All results below come from a machine-learned surrogate that estimates what the named method would give; none is a calculation or measurement. Some random noise has been added.

[ML-r2SCAN] The dopant segregation energy (positive if the dopant prefers the semiconductor interior to every interface site) for the Nb_i defect at the plane of contact between Pd and Si (111) (remark: an idealized interface) is -2.15 eV.
Density functional theory with ML-r2SCAN+rVV10 puts the interfacial work of separation (both surfaces relaxed, impurity retained by the one that binds it more strongly) for TiAl (101) in contact with Ti-terminated Mn5Si3-type Ti5Si3 (10-11) across an interface containing 6.6e14 atoms/cm² of H (remark: this method has passed no lab check, and failed one on pairs that react) at 2.9 J m⁻².
With the ML-HSE06 functional, the binding energy (drop in energy from two distant neutral defects to one neutral pair) for 1L-MoSe2 with a single C atom replacing Mo sitting right next to Br substituting for Se works out to about 1.72 eV.
If ML-r2SCAN is used for the a-Zr0.9Al0.1O1.95/Si (100) heterointerface hosting a substitutional S atom (remark: an idealized interface; a learned potential made the glass), the resulting solute segregation energy (energy with the dopant at its preferred interface site less that with it in the semiconductor) is -1.2 eV.
In the ML-HSE06 description of the Bi–Mn complex (Bi<sub>O</sub>–Mn<sub>Ti</sub>) in tetragonal SrTiO<sub>3</sub>, the association energy for neutral defects (positive if bound) is 1.8 eV.
For the Ta_i–Fe_Ga center in beta-gallium sesquioxide (C2/m), the ML-HSE06 association energy (> 0 is attractive) for neutral pair from neutral constituents is about 2.42 eV.
